Compound; Functional; Free energy of segregation to grain boundaries [eV]
Ru dissolved in Co at 600 K; ML-DFT-r2SCAN; -0.23